Rough figures, taken from calculations and perturbed at random

approximate DFT-HSE06 run on polar orthorhombic HfO2 [Pca2_1], diffusion of interstitial Ni, net charge 0 finished: migration barrier E_m in the [0 0 1] direction = 1.04 eV
approximate DFT-HSE06 run on wurtzite AlN [P63mc], Mg on Al's site next to interstitial H finished: E_b ((Mg_Al–H_i) (q = +1) from Mg_Al (q = 0) + H_i (q = +1), positive = bound) = 0.64 eV